| formula | space group | system | method | remark | transition level above valence band (+1/0) [eV] |
|---|---|---|---|---|---|
| Mg2BeHgSe4 | P1 | interstitial Se | ML-HSE06 | further charges may be stable | 0.6 |